TiN (001)/Ga-terminated Ti2GaC (0001) (211 MAX type) by ML-r2SCAN+rVV10 (remark: this method failed a lab check) => interfacial work of separation 1.57 J/m2
Si0.17As0.11S0.72 glass by ML-r2SCAN+D3 (remark: a learned potential made the glass) => ΔE_form -0.33 eV per atom
In0.04Te0.22S0.74 glass by ML-r2SCAN+rVV10 (remark: a learned potential made the glass) => modulus of elasticity in tension 14.4 GPa
Ca3Al2N4 [No. 12] by ML-r²SCAN (remark: without LO-TO splitting) => top zone-centre optical mode 774 cm-1